{"compound": "CdSe0.4375S0.5625–AlSb0.75As0.25 heterointerface, pseudomorphic on GaSb(001)", "method": "ML-HSE06 + SOC", "remark": "this method failed a lab check", "barrier height for electrons going from the first layer to the second layer [eV]": 1.07}
{"compound": "Cd0.8125Zn0.1875Se–Hg0.4375Zn0.25Cd0.125Mg0.1875Se heterointerface, pseudomorphic on InP(001)", "method": "ML-HSE06 + SOC", "remark": "this method failed a lab check", "barrier height for electrons going from the first layer to the second layer [eV]": -0.32}
{"compound": "In0.875Ga0.125As/In0.3125Al0.625Ga0.0625As0.375Sb0.625 on InAs(110)", "method": "ML-HSE06 + SOC", "remark": "this method failed a lab check", "barrier height for electrons going from the first layer to the second layer [eV]": 1.16}
{"compound": "GaP0.0625As0.9375–AlP0.625As0.375 heterointerface, pseudomorphic on GaAs(110)", "method": "ML-HSE06 + SOC", "remark": "this method failed a lab check", "barrier height for electrons going from the first layer to the second layer [eV]": -0.12}
{"compound": "GaAs–Al0.6875In0.3125P heterointerface, pseudomorphic on GaAs0.6875P0.3125(110)", "method": "ML-HSE06 + SOC", "remark": "this method failed a lab check", "barrier height for electrons going from the first layer to the second layer [eV]": -0.14}
{"compound": "AlAs/Al0.875Ga0.125As0.8125P0.1875 on Al0.3125Ga0.6875As(001)", "method": "ML-HSE06 + SOC", "remark": "this method failed a lab check", "barrier height for electrons going from the first layer to the second layer [eV]": -0.03}
{"compound": "AlSb0.125As0.875–Al0.625In0.375As heterointerface, pseudomorphic on GaAs(001)", "method": "ML-HSE06 + SOC", "remark": "this method failed a lab check", "barrier height for electrons going from the first layer to the second layer [eV]": 0.16}
{"compound": "InP–Al0.9375Ga0.0625As0.1875Sb0.8125 heterointerface, pseudomorphic on GaSb(001)", "method": "ML-HSE06 + SOC", "remark": "this method failed a lab check", "barrier height for electrons going from the first layer to the second layer [eV]": 0.87}
{"compound": "GaAs–In0.1875Ga0.8125As0.3125P0.6875 heterointerface, pseudomorphic on GaAs(001)", "method": "ML-HSE06 + SOC", "remark": "this method failed a lab check", "barrier height for electrons going from the first layer to the second layer [eV]": 0.20}
{"compound": "InSb0.25P0.75–AlSb0.6875As0.3125 heterointerface, pseudomorphic on Zn0.25Cd0.75Se(001)", "method": "ML-HSE06 + SOC", "remark": "this method failed a lab check", "barrier height for electrons going from the first layer to the second layer [eV]": 0.78}
{"compound": "In0.875Ga0.125P/In0.0625Al0.1875Ga0.75As on GaAs(001)", "method": "ML-HSE06 + SOC", "remark": "this method failed a lab check", "barrier height for electrons going from the first layer to the second layer [eV]": 0.21}
{"compound": "Zn0.125Cd0.875S0.1875Se0.5Te0.3125–InAs heterointerface, pseudomorphic on InP(110)", "method": "ML-HSE06 + SOC", "remark": "this method failed a lab check", "barrier height for electrons going from the first layer to the second layer [eV]": -0.31}